Compound, Space group, Case, Method, Remark, Donor level (1+/0) above Ev [eV]
SiAs₂, Pbam, Te_As, ML-HSE, further charges may be stable, 1.2
NaAlSi₂N₄, I-4, As_Si, ML-r2SCAN+rVV10 with HSE06 band edges, further charges may be stable, 3.8
NdSbO4, C2/c, N on O's site, ML-r2SCAN with HSE06 band edges, further charges may be stable; 4f levels left out, 1.5
Sr₂GaTaO₆, I4/m, V_O, ML-r2SCAN with HSE06 band edges, further charges may be stable, 3.6